ML-r²SCAN+rVV10 gives Sr2Ag2SeSF2 in R3m, no. 160 (remark: without LO-TO splitting) an ω_max(Γ) of 314 cm-1.